Estimates, from a fitted model

# ML-estimated Poisson's ratio; ML-estimated room-temperature thermal conductivity [W/m·K]
Rb₂AsI₃Br₂: 0.28 0.349
OBr₂: 0.28 1.73
Zr₃SiC₂ (#194): 0.21 28.0
MoO: 0.32 27.9
NaP₃S₁₀Zn₂: 0.28 1.29
Co5Pd6: 0.32 76
Sc₃Ge₂ (#127): 0.20 3.29
Si0.96Ge0.04: 0.23 45.5
Rb₃Cr₃H₅N: 0.26 1.95
Ti₈In₇: 0.25 10.4
MgNi₃B₂: 0.28 33.6
ZrSn₀.₆₅₈C₀.₂₈₂: 0.26 19.0
Nd2PIr: 0.34 6.3
Sr2MgAl2O6: 0.27 2.86
Zr₂Hf₃S₂N₃: 0.25 22.5
TaTe₀.₀₆O₀.₉₄: 0.31 11.5